Machine-learning estimates, not calculations

## ferroelectric orthorhombic HfO2, O-site N complexed with O-site N (NO–NO)
ML-predicted HSE06 results
remark: shallow levels aren't counted
(3+/4+) charge transition level above the VBM: 1.53 eV